As2BaNb2O11 (R-3m, rhombohedral) | ML-r2SCAN + SOC | k-linear spin-splitting coefficient of the valence band 0.0000 eV Å